Note: every value here is a machine-learned estimate of the named method's result; none was calculated or measured. Some random noise has been added.

Density functional theory with estimated HSE06 puts the pair binding energy for a pair of adjacent defects in zinc-blende AlAs comprising one F atom in an interstitial position and C at an interstitial site (remark: all defects neutral) at 1.3 eV.
The estimated HSE06 result for the pair stabilization energy (energy saved by combining two neutral defects into a neutral complex) of a pair of adjacent defects in 3C-SiC comprising interstitial Ti and one H atom in place of a host C atom is about 3.87 eV.
For the pair binding strength (energy by which the neutral pair lies below its separate neutral constituents) of the nearest-neighbour configuration of an adsorbed Hf atom and the Ta adatom in monolayer MoS2, estimated HSE06 yields 2.19 eV.
The estimated HSE06 data give the pair stabilization energy (energy saved by combining two neutral defects into a neutral complex) for the Pt_Si substitutional defect in the first coordination shell of the Sn_Si substitutional defect in 4H-SiC as 0.7 eV.
The estimated HSE06 functional places the neutral complex binding energy for the first-neighbour pair formed by Cl occupying one N site and an interstitial C atom in cubic BN at 2.70 eV.
For the V_S defect and Br at a site normally held by S in adjacent positions in the zinc-blende ZnS lattice (remark: all defects neutral), the estimated HSE06 defect-pair binding energy is 1.4 eV.
When the S_P substitutional defect immediately neighbouring the Cr_i defect in GaP (remark: all defects neutral) is treated with estimated HSE06, the pair binding energy is 0.1 eV.
Within estimated HSE06, the binding energy (drop in energy from two distant neutral defects to one neutral pair) for a single Br atom replacing As and the Na_i defect side by side in InGaAs2 (P-4m2) comes to 0.09 eV.
The estimated HSE06 value of the defect-defect binding energy for a pair of adjacent defects in BN (P63/mmc) comprising Zn occupying one B site and interstitial Cl (remark: all defects neutral) is about 1.62 eV.
The value we adopt for the estimated HSE06 binding energy (cost of moving the two defects far apart, all species neutral) of a complex of interstitial Zr and an interstitial Au atom at nearest-neighbour separation in hafnon, HfSiO4 is about 3.54 eV.
In the case of a single Zr atom replacing Ga next to Sn occupying one Ga site in Ga2O3, the pair binding energy (energy of the isolated neutral defects minus that of the neutral pair) from estimated HSE06 is 0.3 eV.
